Values estimated by a neural network for materials that may not exist (not simulated directly).

Compound, Symmetry, Case, Functional, Remark, Result
Fe2Ga5, P63/mmc, -, ML-r2SCAN, -, K/G 1.65
monoclinic Cu17Ga2La14Si3, No. 8, -, ML-r2SCAN, -, Poisson's ratio 0.348
hexagonal CrIr3La, No. 194, "neutral v_Cr defect, Cr-rich regime", ML-r2SCAN, -, defect formation energy (no ionic relaxation) 1.79 eV
MnZn15Sn4, P4/mmm, -, ML-r2SCAN, -, absolute spin polarisation at the Fermi level 1.1 %
tetragonal Be2GeP4Sn, No. 82, -, ML-r2SCAN, -, elastic modulus c13 53 GPa
rhombohedral Li3Sc3Se8Ti, No. 166, -, ML-r²SCAN+SOC, -, valence-band spin-splitting energy 0.00 meV
Ca3Pt7In2, Pmn21, -, ML-r2SCAN, -, largest intraband plasma frequency 3.48 eV
P4/mmm TiAl(101) on P-6m2 NbN(10-10), -, -, ML-r²SCAN+rVV10, -, contact potential across the interface -1.11 eV
tetragonal Cu2HfSrY, No. 119, -, ML-r2SCAN, -, reflectance at the local minimum of the reflection spectrum 41.8 %
cubic CaRhTi, No. 216, -, ML-GW (G0W0@r²SCAN), -, predicted lowest direct bandgap including spin-orbit interaction 1.10 eV
"Ta–Ge–As glass (35 at.% Ta, 23 at.% Ge and 42 at.% As)", -, -, ML-r²SCAN+rVV10, a learned potential made the glass, average coordination number 7.8
orthorhombic Co4H24Li9Sr2, No. 38, -, ML-r2SCAN, -, splitting between the lowest and second-lowest conduction bands 0.61 eV
monoclinic CrO14Si2Sr8, No. 5, -, ML-r²SCAN and HSE06, -, frequency of the highest polar LO mode 982 cm-1
monoclinic Bi2MgO6Si, No. 14, -, ML-HSE06, -, bandgap calculated with spin–orbit coupling (SOC) 3.29 eV
tetragonal Cl4K2Pt, No. 123, -, ML-r²SCAN and r²SCAN+rVV10, -, RI 1.657
monoclinic Ba2HLuO5Zr, No. 8, -, ML-r²SCAN shifted to the HSE06 gap, -, predicted excess of the optical onset over the energy gap 0.261 eV